Properties predicted by machine learning for materials that may not exist (not calculations).

| crystal | space group | theory | remark | result |
|---|---|---|---|---|
| Ta4CuGe | P4/mcc | ML-r2SCAN | - | stiffness matrix element C13 145 GPa |
| orthorhombic LaNiRhIn | Pmma, no. 51 | ML-r2SCAN | - | optical reflectivity R at 650 nm 55 % |
| Mg₂Ge(111) (Fm3̄m) grown on CdZnTe₂(100) (P4̄m2) [zincblende (110)] | - | ML-r²SCAN+rVV10 | - | interface dipole -1.3 eV |
| monoclinic La₂CoPd | P2₁/m, no. 11 | ML-r2SCAN | - | stiffness matrix element C44 20 GPa |
| cubic MgBeSi | F4̄3m, no. 216 | ML-r2SCAN | - | atomic volume 16 A^3/atom |
| orthorhombic Y₄Ba₃Cu | Pmm2, no. 25 | ML-r2SCAN | - | real dielectric function ε_1(633 nm) -3 |
| orthorhombic InFe₂CP | Cmcm, no. 63 | ML-r2SCAN | probably metallic, and in good metals electrons carry most of the heat | minimum lattice thermal conductivity 1.1 W/m·K |
| Au2RuIn | P4/mmm | ML-r2SCAN | - | D(E_F) with spin-orbit interaction 0.48 per eV per atom |
| cubic SrSiF₆ | Fm3̄m, no. 225 | ML-r²SCAN + spin-orbit coupling | - | spin splitting Δ_CB 0 meV |
| orthorhombic Pt₃Cu₄Zn | Immm, no. 71 | ML-r2SCAN | - | real dielectric function ε_1(633 nm) -9 |
| orthorhombic RbSrMgNbTl₂O₆ | Pna2₁, no. 33 | ML-r2SCAN | - | refractive index 2.0 |
| tetragonal Os₂O(PO₄) | I4₁/amd, no. 141 | ML-r2SCAN | - | maximum magnetic moment on an individual atom 0.29 μB |
| trigonal La₄Co₇Si₆ | P3̄, no. 147 | ML-r2SCAN | - | DOS at the Fermi level 0.55 per eV per atom |
| Pt2IrGe | Cmcm | ML-r2SCAN | - | average interband dielectric loss factor ε″ over the 800–2500 nm band 41 |
| Rb2Ca3Au6Cl24F2 | P-1 | ML-r²SCAN and HSE06 | - | ω_LO,max 435 cm⁻¹ |
| Sc6RhGa5 | Cmmm | ML-r2SCAN | - | imaginary part of the interband dielectric function at 5 eV 9 |